GaN/Mg0.3125Zn0.6875O on ZnO(0001) / ML-HSE06 with spin–orbit coupling (remark: this method failed a lab check) / hole barrier from the first layer into the second 0.26 eV
InSb/In0.6875Ga0.3125Sb on In0.375Al0.625Sb(001) / ML-HSE06 with spin–orbit coupling (remark: this method failed a lab check) / hole barrier from the first layer into the second 0.09 eV
junction between Hg0.125Zn0.6875Cd0.1875S0.3125Se0.6875 and InAlP (In content 68.75%) on Ge(110) / ML-HSE06 with spin–orbit coupling (remark: this method failed a lab check) / hole barrier from the first layer into the second -0.32 eV
In0.5625Ga0.4375As/Al0.625Ga0.375As on GaAs(001) / ML-HSE06 with spin–orbit coupling (remark: this method failed a lab check) / hole barrier from the first layer into the second 0.55 eV
junction between GaP and AlAsP (P content 93.75%) on GaAs(001) / ML-HSE06 with spin–orbit coupling (remark: this method failed a lab check) / hole barrier from the first layer into the second 0.59 eV
junction between SiGe (Ge content 75%) and Si0.6875Ge0.1875Sn0.125 on Si0.625Ge0.375(001) / ML-HSE06 with spin–orbit coupling (remark: this method failed a lab check) / hole barrier from the first layer into the second 0.14 eV
GaAs0.5625Sb0.4375/GaAs0.875Sb0.125 on ZnSe(001) / ML-HSE06 with spin–orbit coupling (remark: this method failed a lab check) / hole barrier from the first layer into the second 0.37 eV
In0.1875Al0.4375Ga0.375As/AlAs on GaAs(001) / ML-HSE06 with spin–orbit coupling (remark: this method failed a lab check) / hole barrier from the first layer into the second 0.41 eV
GaAs/Al0.6875Ga0.3125As0.875P0.125 on AlAs(001) / ML-HSE06 with spin–orbit coupling (remark: this method failed a lab check) / hole barrier from the first layer into the second 0.45 eV
Al0.0625Ga0.9375N/In0.25Al0.1875Ga0.5625N on In0.25Al0.125Ga0.625N(10−10) / ML-HSE06 with spin–orbit coupling (remark: this method failed a lab check) / hole barrier from the first layer into the second 0.01 eV
In0.8125Al0.1875As/In0.1875Al0.8125As0.9375Sb0.0625 on InAs0.8125Sb0.1875(001) / ML-HSE06 with spin–orbit coupling (remark: this method failed a lab check) / hole barrier from the first layer into the second 0.02 eV
junction between AlSb and AlAsP (P content 43.75%) on GaSb(001) / ML-HSE06 with spin–orbit coupling (remark: this method failed a lab check) / hole barrier from the first layer into the second 0.48 eV
Al0.3125Ga0.6875As0.25Sb0.75/In0.5625Al0.4375As on GaSb(001) / ML-HSE06 with spin–orbit coupling (remark: this method failed a lab check) / hole barrier from the first layer into the second 0.50 eV
In0.0625Al0.5625Ga0.375As/In0.4375Ga0.5625P on InP(001) / ML-HSE06 with spin–orbit coupling (remark: this method failed a lab check) / hole barrier from the first layer into the second 0.08 eV
junction between InGaAs (In content 68.75%) and InAlSb (In content 6.25%) on In0.125Al0.875Sb(001) / ML-HSE06 with spin–orbit coupling (remark: this method failed a lab check) / hole barrier from the first layer into the second 0.02 eV
junction between HgZnTe (Hg content 68.75%) and Zn0.375Cd0.5625Mg0.0625Te on CdTe(110) / ML-HSE06 with spin–orbit coupling (remark: this method failed a lab check) / hole barrier from the first layer into the second 0.36 eV
junction between AlAs and Al0.875Ga0.125As0.9375P0.0625 on In0.25Ga0.75As(001) / ML-HSE06 with spin–orbit coupling (remark: this method failed a lab check) / hole barrier from the first layer into the second -0.07 eV
Zn0.375Cd0.625Se/Hg0.3125Cd0.5625Mg0.125S on In0.75Al0.25P(110) / ML-HSE06 with spin–orbit coupling (remark: this method failed a lab check) / hole barrier from the first layer into the second 0.48 eV
junction between CdMgTe (Cd content 37.5%) and Cd0.375Mg0.625S0.375Te0.625 on CdTe(001) / ML-HSE06 with spin–orbit coupling (remark: this method failed a lab check) / hole barrier from the first layer into the second 0.03 eV
In0.5Ga0.5P/MgS0.625Te0.375 on Cd0.4375Mg0.5625S(001) / ML-HSE06 with spin–orbit coupling (remark: this method failed a lab check) / hole barrier from the first layer into the second 0.36 eV
junction between InAs and Hg0.5Zn0.5S0.3125Se0.6875 on In0.625Ga0.375As(001) / ML-HSE06 with spin–orbit coupling (remark: this method failed a lab check) / hole barrier from the first layer into the second 0.62 eV
junction between Ge and SiGe (Ge content 53.125%) on InP(110) / ML-HSE06 with spin–orbit coupling (remark: this method failed a lab check) / hole barrier from the first layer into the second 0.27 eV
junction between AlGaN (Al content 25%) and MgZnO (Mg content 25%) on AlN(0001) / ML-HSE06 with spin–orbit coupling (remark: this method failed a lab check) / hole barrier from the first layer into the second -0.09 eV
Cd0.25Mg0.75Te/Hg0.125Cd0.875Te on ZnTe(001) / ML-HSE06 with spin–orbit coupling (remark: this method failed a lab check) / hole barrier from the first layer into the second -0.64 eV